At the ML-r2SCAN+U and HSE06 level, NdCrO3 (Pnma, orthorhombic) shows a static relative permittivity of 17.
At the ML-r²SCAN level, ErAl2Br9 (C2/c, monoclinic) shows a static relative permittivity of 4.9.